Predictions of a model fitted to DFT for known or invented materials:

crystal & space group & method & predicted band gap [eV] \\
\hline
Ba2GeTe5 & Cm, #8 & ML-r2SCAN+rVV10 & 0.05 \\